Machine-learning estimates, not calculations

Within ML-estimated HSE06, interstitial Li beside substitutional Mg on the Si sublattice in 4H-SiC [P63mc] (remark: shallow levels aren't counted) is found to have a ε(0/-1) above the valence band maximum of 0.68 eV.

One Al atom in place of a host Hf atom with interstitial Mn as its nearest neighbour in monoclinic HfO2 was studied in ML-estimated HSE06, where its neutral binding energy equals 3.85 eV.